Machine-learning estimates, not calculations

Calculations on a CuSe₂ (010)/SrNiF₆ (11-20) junction with ML-predicted r2SCAN+rVV10 (remark: this method failed a lab check: work of separation) yield a work of separation of 0.48 J/m². Calculations on a Fe₃Al (110)/NbIr (110) junction with ML-predicted r2SCAN+rVV10 yield a work of separation of 4.78 J/m². With ML-predicted r2SCAN+rVV10, we obtain for a Cs (100)/Zr₂N₂S (0001) junction (remark: this method failed a lab check: work of separation) a work of separation of 0.71 J/m². With ML-predicted r2SCAN+rVV10, we obtain for Be(0001) on ZrO2(100) (polar orthorhombic hafnia structure) (remark: this method failed a lab check: a work of adhesion's change between two substrates) a work of separation of 1.4 J/m². With ML-predicted r2SCAN+rVV10, we obtain for a TaNi₃ (010)/TmIn₃ (110) junction a work of separation of 3.57 J/m². With ML-predicted r2SCAN+rVV10, we obtain for I41/amd YSi2(001) on P63/mmc Dy(10-10) a work of separation of 2.78 J/m². Calculations on TaB (111) covered by Mo (110) with ML-predicted r2SCAN+rVV10 (remark: this method has passed no lab check, and failed one on pairs that react) yield a work of separation of 5.08 J/m². Calculations on a Ca₂Ta₂O₇ (110)/TiO₂ (101) (I4₁/amd) junction with ML-predicted r2SCAN+rVV10 yield a work of separation of 1.19 J/m². With ML-predicted r2SCAN+rVV10, we obtain for Pm-3m NbIr3(111) on P42/mnm MoO2(100) a work of separation of 2.44 J/m². With ML-predicted r2SCAN+rVV10, we obtain for a Ti₅Si₃ (10-10)/t-ZrO₂ (100) junction (remark: this method failed a lab check: work of separation) a work of separation of 2.87 J/m². Calculations on a SiO₂ (100) (P4₁2₁2)/CdP₂ (010) junction with ML-predicted r2SCAN+rVV10 yield a work of separation of 1.08 J/m². With ML-predicted r2SCAN+rVV10, we obtain for a TaB (010)/Cu (110) junction a work of separation of 4.19 J/m². Calculations on a MoP (0001)/Ge₄As₂Te₇ (0001) junction with ML-predicted r2SCAN+rVV10 (remark: this method failed a lab check: work of separation) yield a work of separation of 2.24 J/m². Calculations on a GdVO₄ (110)/Sc₂O₂S (0001) junction with ML-predicted r2SCAN+rVV10 yield a work of separation of 1.1 J/m². Calculations on a Nb₃Au (110)/FeNi (100) junction with ML-predicted r2SCAN+rVV10 yield a work of separation of 4.94 J/m². With ML-predicted r2SCAN+rVV10, we obtain for an Ir (111)/LiPb (01-12) junction a work of separation of 2.67 J/m².